Estimates for ideal, clean interfaces

cubic Ca$_{3}$SnO(110)/γ-AgI(110) interface; ML-estimated r2SCAN+rVV10; work of separation (WoS) 1.6 J/m2
rutile IrO$_{2}$(101)/β-Ta$_{2}$N(11$\bar{2}$$\bar{1}$) interface; ML-estimated r2SCAN+rVV10; work of separation (WoS) 4.9 J/m2
Os(0001)/MgTiO$_{3}$(10$\bar{1}$4) (ilmenite structure); ML-estimated r2SCAN+rVV10 (remark: this method failed a lab check: a work of adhesion's change between two substrates); interfacial cleavage energy 1.4 J/m2
Ca(001)/Mg-terminated KMgF$_{3}$(001) (cubic perovskite structure); ML-estimated r2SCAN+rVV10 (remark: this method failed a lab check: a work of adhesion's change between two substrates); interfacial cleavage energy 0.4 J/m2
F-43m NbFeSb(110) on P63/mmc WSe2(0001); ML-estimated r2SCAN+rVV10; work of separation (WoS) 0.6 J/m2
Im-3m Fe(110) on R-3m HgIn(10-14); ML-estimated r2SCAN+rVV10; work of separation (WoS) 2.5 J/m2
R-3m KLuS2(10-14) on P4/nmm PrOCl(001); ML-estimated r2SCAN+rVV10; work of separation (WoS) 0.6 J/m2
cubic LiZn(111)/cubic Yb(111) interface; ML-estimated r2SCAN+rVV10; work of separation (WoS) 1.3 J/m2